A fitted model's guesses for materials that may not exist:

1. Ti2FeCuO6 [Cc]: ML-r2SCAN+U bulk modulus 163 GPa
2. orthorhombic NaNiPO4 [Cmcm]: ML-r2SCAN+U+rVV10 bulk modulus 120 GPa
3. tetragonal Ba4La2CrIr2O14 [P-42m]: ML-r²SCAN bulk modulus 115 GPa
4. hexagonal LiNdGe [P-62m]: ML-r²SCAN bulk modulus 58 GPa